# Learned estimates of DFT results for known or invented materials (not simulated directly)

| compound | functional | remark | result |
|---|---|---|---|
| glassy Al0.72Zr0.22Ge0.06O1.64 | ML-r2SCAN+rVV10 | a learned potential made the glass | E-modulus 148 GPa |
| glassy Si0.69Lu0.18B0.13O1.845 | ML-r2SCAN+rVV10 | a learned potential made the glass | ρ 3.34 g cm⁻³ |